Output of a DFT surrogate (not first-principles results).

Mg<sub>2</sub>Y<sub>2</sub>O<sub>5</sub> (space group R-3m, rhombohedral) by ML-r²SCAN => bulk modulus K 131 GPa
copper(II) metasilicate (CuSiO<sub>3</sub>) (space group R-3m, rhombohedral) by ML-r2SCAN+U => bulk modulus K 71 GPa